formula, space group, method, remark, estimated band-gap energy [eV]
ErCrF6, Fm-3m, ML-r2SCAN+U, 4f levels left out, 4.13
Ti3NbCu6S14, R3m, ML-DFT (r2SCAN), -, 0.00
Sc3Nb4Fe17B10, Cmm2, ML-DFT (r2SCAN), -, 0.00
Ba2SnMo2N4, Pbca, ML-DFT (r2SCAN), -, 0.05
Cu4PtBi, C2/m, ML-DFT (r2SCAN), -, 0.00
Cs3Ca6As4P2F3, C2/c, ML-DFT (r2SCAN), -, 1.00
ScIn7, Fm-3m, ML-DFT (r2SCAN), -, 0.00
Li3InHfO5, P31m, ML-r2SCAN+rVV10, -, 3.55
BaGe2As2, P42mc, ML-r2SCAN+rVV10, -, 0.40
Ru3Co, P-6m2, ML-DFT (r2SCAN), -, 0.00
FrLiCdSe2, I-4m2, ML-r2SCAN+rVV10, -, 2.04
Er6NiPd2, P-62m, ML-DFT (r2SCAN), 4f levels left out, 0.00